ML estimates (not simulated directly)

ML-r2SCAN+rVV10 gives cesium cerium uranium sulfide (Cs3CeU2S6) in P1 (temperature: 300) an isotope-pure κph at T = 300 K, averaged over directions (BTE, r2SCAN) of 2.08 W/m-K. ML-DFT-r2SCAN predicts that cesium strontium neptunium oxide (Cs2Sr2NpO6) in C2/m (at 300 K) has a κ_lat without phonon-isotope scattering of 2.52 W/m-K. ML-r2SCAN+rVV10 gives cesium thallium oxide (CsTlO) in I4/mmm (at 300 K) a κ_lat without phonon-isotope scattering of 1.24 W/m-K. ML-r2SCAN+rVV10 gives BaSe2O in P-42_1m (at 300 K) a κ_lat without phonon-isotope scattering of 1.29 W/m-K.